These calculated values have been blurred a little, so none is exact.

Density functional theory with approximate r²SCAN puts the E_seg (relative to bulk In₀.₅Al₀.₅P) for beryllium incorporated on aluminum, gallium or indium sites at the interface between In₀.₅Al₀.₅P and the In₀.₅Ga₀.₅P(001) substrate (1.55×10¹⁴/cm²) at about -0.17 eV.
If you need the complex binding energy for Al_{Zr}′ + Mg_{Zr}× -> (Al_{Zr}-Mg_{Zr})′ (energy released on pairing) for Mg_{Zr}–Al_{Zr} in monoclinic ZrO₂ (remark: the host may rearrange around Al_Zr–Mg_Zr(-1)), approximate r²SCAN gives about 1.15 eV.
For Be in place of Si at the interface of GaP on Si(001) (1.69×10¹⁴ per cm²), the approximate HSE06 segregation energy relative to bulk silicon is about -1.24 eV.
With exchange and correlation described by approximate HSE06, the metastable (−/0) charge transition level below the CBM for Ca on Hf's site next to Zr on Hf's site in monoclinic HfO2 (P21/c) (remark: the host may rearrange around Ca_Hf–Zr_Hf(0)) is 4.08 eV.
For aluminum occupying germanium or silicon sites at the interface of silicon grown on (001)-oriented Si₀.₇₅Ge₀.₂₅ (1.66×10¹⁴/cm²) (remark: the alloy is an ordered stand-in), we find the approximate r²SCAN E_seg (relative to bulk Si₀.₇₅Ge₀.₂₅) to be about 0.0 eV.
When CdTe(110) covered by CaF₂(110) is treated with approximate r2SCAN+rVV10 with HSE06 band edges, the ΔEc (CaF₂ relative to CdTe) is 3.6 eV.
In this work, the ideal work of separation for W(110) deposited on C-terminated antiperovskite-type Ti₃AlC(001) at the approximate r2SCAN+rVV10 level is 4.84 J m⁻².
Approximate HSE06 | Hᵢ–Ga_{Al} in α-Al₂O₃ (remark: Ga_Al–H_i(-3) has rearranged away from the named sites; some electrons of Ga_Al–H_i(-3) may be the host's own; some electrons of Ga_Al(-2) may be the host's own) | complex binding energy for Ga_{Al}′′ + Hᵢ′ -> (Ga_{Al}-Hᵢ)′′′ (energy released on pairing) | about 0.07 eV
Our approximate HSE06 + SOC estimate of the ΔEc (In₀.₅₆₂₅Ga₀.₄₃₇₅P relative to AlAs) for an AlAs/InGaP (In content 56.25%) heterostructure, strained to GaAs (110) is about -0.19 eV.
The approximate HSE06 data give the metastable (3−/2−) charge transition level below the CBM for Hᵢ–V_{O} in α-Al₂O₃ as 0.1 eV.
Result for Co with Ag in solid solution (900 K), approximate r²SCAN level, grain boundary segregation free energy: -0.8 eV.
We report the approximate r²SCAN vacancy formation energy E_f for diffusion of Pt-site Ti via Pt vacancies in fcc Pt (Fm3̄m) (remark: The lowest form has the vacancy as far from the guest as the definition allows, so they may repel, and be kept together only by the definition) as 0.88 eV.
Result for a ZnCdTe (Zn content 93.75%)/HgMgSe (Hg content 31.25%) heterostructure, strained to ZnTe (001), approximate HSE06 + SOC level, ΔEv (Zn₀.₉₃₇₅Cd₀.₀₆₂₅Te relative to Hg₀.₃₁₂₅Mg₀.₆₈₇₅Se): about 0.9 eV.
In the case of diffusion of Zn-site Sc via Zn vacancies in wurtzite ZnO (P6₃mc, 1- charge state), the activation barrier for 3D migration (upper bound) from approximate r²SCAN is about 1.2 eV.
Within the approximate r2SCAN+rVV10 approximation, the Wad (unrelaxed) for the VS₂/1L GaSe contact takes the value about 0.0 J m⁻².
As for AgCd₂GaS₄(100) covered by HgCdTe₂(100) [zincblende (110)], the ΔEc (HgCdTe₂ relative to AgCd₂GaS₄) with approximate r2SCAN+rVV10 with HSE06 band edges comes out at -0.77 eV.
